ML-HSEsol gives Bi₂Ag₄Te₃Se₂ in R3̄m, no. 166 a predicted band gap of 0.44 eV.
ML-HSEsol gives Lu₂B₄O₉ in Pc, no. 7 a predicted band gap of 7.23 eV.
ML-hybrid DFT (HSE06) predicts that KBa₂PaS₅ in I4̄m2, no. 119 has a predicted band gap of 2.61 eV.
ML-evGW0 gives Ga2B4O9 in I-43m a predicted band gap of 8.15 eV.
ML-hybrid DFT (HSE06) gives Li₄SnO₃ in Cc, no. 9 a predicted band gap of 3.06 eV.
ML-hybrid DFT (HSE06) gives RaMg3Zr2Ge2N8 in Cmcm a predicted band gap of 2.75 eV.
ML-hybrid DFT (HSE06) gives Tl5As2I in I4/mcm a predicted band gap of 0.00 eV.
ML-hybrid DFT (HSE06) gives CdSr₃Mo₄S₁₂ in Amm2, no. 38 a predicted band gap of 1.47 eV.
ML-hybrid DFT (HSE06) predicts that Be₄Ni₃Al₅O₁₆ in P1̄, no. 2 has a predicted band gap of 2.01 eV.
ML-hybrid DFT (HSE06) gives K₂Pt₃S₄ in R3, no. 146 a predicted band gap of 2.37 eV.
ML-DD-r2SCANH with spin-orbit coupling gives KCd₂Cl₅ in Cmcm, no. 63 a predicted band gap of 5.93 eV.
ML-HSE06+D3 gives SnSi17C18 in Cm a predicted band gap of 3.00 eV.
ML-hybrid DFT (HSE06) predicts that BeGa₂Al₂O₇ in P2₁, no. 4 has a predicted band gap of 5.57 eV.
ML-hybrid DFT (HSE06) predicts that ScAgTe₂ in P2₁/c, no. 14 has a predicted band gap of 1.11 eV.
ML-hybrid DFT (HSE06) predicts that BePtBr₆ in P1, no. 1 has a predicted band gap of 2.26 eV.
ML-hybrid DFT (HSE06) predicts that CaTeSe₃ in P2₁2₁2₁, no. 19 has a predicted band gap of 1.20 eV.
ML-hybrid DFT (HSE06) predicts that NaTlTcF₆ in Pnc2, no. 30 has a predicted band gap of 4.36 eV.
ML-hybrid DFT (HSE06) gives BeHf₄Zr₂Cl₁₂ in P1, no. 1 a predicted band gap of 1.43 eV.
ML-hybrid DFT (HSE06) predicts that RhV₃O₉ in I4̄m2, no. 119 has a predicted band gap of 2.02 eV.
ML-hybrid DFT (HSE06) predicts that Zr₃SnO₈ in I4̄2m, no. 121 has a predicted band gap of 5.57 eV.
ML-hybrid DFT (HSE06) gives Fr₃NbHg₃F₁₄ in P1̄, no. 2 a predicted band gap of 4.00 eV.
ML-DD-r2SCANH with spin-orbit coupling predicts that HfNF in P2₁/c, no. 14 has a predicted band gap of 4.24 eV.
ML-hybrid DFT (HSE06) predicts that Rb₂Mg₃HfO₆ in P2₁/c, no. 14 has a predicted band gap of 5.20 eV.
ML-hybrid DFT (HSE06) gives Sr3In2N4 in C2/c a predicted band gap of 1.84 eV.